Rough figures, taken from calculations and perturbed at random

When the (C_S + Cl_S) complex in molybdenite (MoS2) (space group P63/mmc, No. 194) is calculated with approximate HSE, the trap level E_t − E_v (+1/0) is -0.46 eV.
We ran approximate HSE on the (Sb_Si + N_i) complex in Si and found that its pair binding energy for (Sb_Si–N_i)⁺² from Sb_Si⁺¹ + N_i⁺¹ (energy cost of separating the pair) is -0.15 eV.
When the (As_Ge + P_Ge) complex in Ge is calculated with approximate HSE, the pair binding energy for neutral defects (energy cost of separating the pair) is 0.14 eV.
We ran approximate HSE on F on O's site next to Ga on Sn's site in alpha-SnO (space group P4/nmm) and found that its pair binding energy for n-type limit, E_F = E_c (energy cost of separating the pair) is 0.38 eV.